{"compound": "K₂Mg₂Sn₂GeSe₈", "space_group": "P2₁/m, monoclinic", "method": "ML-r2SCAN+rVV10", "modulus of elasticity in shear [GPa]": 16.4}
{"compound": "Sr₃MgIn₂Ga₂SiN₈", "space_group": "P3m1, trigonal", "method": "ML-DFT-r2SCAN", "modulus of elasticity in shear [GPa]": 71}
{"compound": "YHfN2", "space_group": "R-3m", "method": "ML-DFT (LDA)", "modulus of elasticity in shear [GPa]": 173}
{"compound": "Ta3Mn3FeCo9B8", "space_group": "I4/mmm", "method": "ML-DFT-r2SCAN", "modulus of elasticity in shear [GPa]": 168}